# Approximate values from a learned model for materials that may not exist (not first-principles results)

At the ML-r²SCAN+rVV10 level, a-Si₀.₆₇Ba₀.₂₅Mg₀.₀₈O₀.₈₄N₀.₅₆ (remark: a learned potential made the glass) shows a formation energy of -2.30 eV atom⁻¹. According to ML-r²SCAN, Fe₇₄Pb₇P₁₉ amorphous alloy (at.%) (remark: a learned potential made the glass) has a formation energy of -0.04 eV atom⁻¹.